# Values estimated by a neural network for possibly hypothetical materials (not first-principles results)

With ML-r²SCAN, we obtain for amorphous 68.4SiO₂–25Al₂O₃–6.6La₂O₃ (mol%) (remark: a learned potential made the glass) a formation energy of -3.07 eV/atom.